Estimates, from a fitted model

The room-temperature ML-estimated modulus of rigidity for Ba2AlZn4As5 is approximately 29.8 gigapascals.
material=Ga4N, property=ML-estimated rigidity modulus, value=54 GPa